Learned estimates of DFT results (not calculations).

ML-HSE06 hybrid DFT run on Cr2Cu3O9 in Pnma, #62 finished: high-frequency dielectric constant ε_∞ = 4.42
ML-HSE06 hybrid DFT run on NbPtSr2O6 in C2/m, #12 finished: high-frequency dielectric constant ε_∞ = 5.68
ML-r²SCAN+rVV10 run on Ge3Se2S in P3m1, #156 finished: ΔH_f = -0.19 eV atom⁻¹
ML-r²SCAN+D3 run on amorphous Al–Ge–Te–Se (15 at.% Al, 14 at.% Ge, 51 at.% Te and 20 at.% Se) (remark: a learned potential made the glass) finished: estimated E_g excluding tail states = 1.14 eV